Surrogate-model predictions

YOF, C atom at an interstitial site, q = +2, rhombohedral
functional: estimated r2SCAN
migration barrier: 1.31 eV

CdTe (F-43m), interstitially diffusing Nb, q = +5, zinc-blende
functional: ML-r2SCAN
migration barrier: 1.56 eV